Neural-network predictions for materials that may not exist (not first-principles results)

interface between Nb3Pt and AlGaN2(000-1)
functional: ML-r2SCAN with HSE06 band edges
remark: this method failed a lab check
n-type barrier height: 1.79 eV

Rb2SiO3 (No. 36), (100) facet
functional: ML-DFT (r2SCAN)
E_vac − E_VBM: 3.50 eV

Ca2TaFeO6 (No. 12), (110) facet, from the bulk band edges
functional: ML-hybrid DFT (HSE06)
E_vac − E_VBM: 5.44 eV

NdRh2Si2 (No. 139)
functional: ML-DFT (r2SCAN)
remark: 4f levels left out
predicted bandgap: 0.00 eV